These calculated values have been blurred a little, so none is exact.

Next is P in place of As at the interface of AlAs on GaAs(001) (1.56×10¹⁴ per cm²), where approximate r²SCAN puts the energy on the As site in the first atomic layer of GaAs relative to the main interface site at 0.03 eV.
For a system consisting of P replacing As at the interface between Al₀.₂₅Ga₀.₇₅As and the GaAs(001) substrate (1.56 × 10¹⁴ atoms per square centimeter), the approximate HSE energy on the As site in the first atomic layer of Al₀.₂₅Ga₀.₇₅As relative to the main interface site is about 0.01 eV.
Checked the approximate HSE ΔE vs. main interface site (Si site, Si interior) for indium substituted for germanium or silicon at the interface of Si₀.₅Ge₀.₅ grown on Si(111) (1.95 × 10¹⁴ atoms per square centimeter) (remark: the alloy is an ordered stand-in) and got about 0.30 eV.
For Ga substituting for Al or In at the In₀.₅Al₀.₅As/InP(001) interface (1.43 × 10¹⁴ atoms per square centimeter), we find the approximate r²SCAN substitutional impurity energy on the aluminum site in the bulk region of In₀.₅Al₀.₅As, referenced to the principal interface site to be 0.10 eV.
As for Sb in place of As at the interface of In0.5Al0.5As on In0.5Ga0.5As(001) (1.44×10¹⁴ per cm²), the substitutional impurity energy on the arsenic site in the bulk region of In₀.₅Al₀.₅As, referenced to the principal interface site with approximate r²SCAN comes out at about 0.1 eV.
In this work, the ΔE (substituting for Ga in In₀.₅Ga₀.₅P atomic layer 2, relative to the main interface site) for substitutional Mn on the Al, Ga or In site at the In₀.₅Al₀.₅P/In₀.₅Ga₀.₅P(001) heterointerface (1.55 × 10¹⁴ atoms per square centimeter) at the approximate r²SCAN level is about 0.04 eV.
